crystalline PtN on a-HfO2 by ML-r2SCAN (remark: a learned potential made the glass) -> unrelaxed work of adhesion 1.8 J m-2
Zn10CaBa in Pmmm, neutral Ca vacancy, Ca-rich by ML-r2SCAN -> formation energy 2.5 eV